crystal & symmetry & case & theory & lattice thermal conductivity κ$_l$ in the c direction [W/(m·K)] \\
\hline
monoclinic Mg$_5$ScAl$_2$SbN$_8$ & P2$_1$/c & evaluated at temperature T = 300 K & ML-r2SCAN & 10.8 \\
hexagonal BaCuAlSi$_2$S$_7$ & P6$_1$ & evaluated at temperature T = 300 K & ML-r2SCAN & 1.38 \\
rhombohedral Cs$_3$KGdY$_3$O$_8$ & R$\bar{3}$m & evaluated at temperature T = 300 K & ML-r2SCAN & 2.41 \\
rhombohedral CoTcF$_6$ & R$\bar{3}$ & evaluated at temperature T = 300 K & ML-r²SCAN+U & 7.9 \\
orthorhombic CuAsS$_2$ & Pnma & evaluated at temperature T = 300 K & ML-r²SCAN+rVV10 & 1.84 \\
monoclinic BaIn$_2$(P$_2$O$_7$)$_2$ & C2/c & evaluated at temperature T = 300 K & ML-r2SCAN & 1.25 \\
hexagonal lanthanum metaborate & P6$_3$ & evaluated at temperature T = 300 K & ML-r2SCAN & 5.7 \\
orthorhombic NiMn$_2$F$_6$ & Amm2 & evaluated at temperature T = 300 K & ML-r²SCAN+U & 5.3 \\
hexagonal Ba$_7$Cl$_2$F$_{12}$ & P$\bar{6}$ & evaluated at temperature T = 300 K & ML-r2SCAN & 1.33 \\
orthorhombic rubidium ozonide & Aea2 & evaluated at temperature T = 300 K & ML-r2SCAN & 0.88 \\
orthorhombic La$_2$CuNbS$_5$ & Cmc2$_1$ & evaluated at temperature T = 300 K & ML-r2SCAN & 1.94 \\
hexagonal Ca$_3$Fe$_2$MoO$_9$ & P6$_3$/mmc & evaluated at temperature T = 300 K & ML-r²SCAN+U & 2.86 \\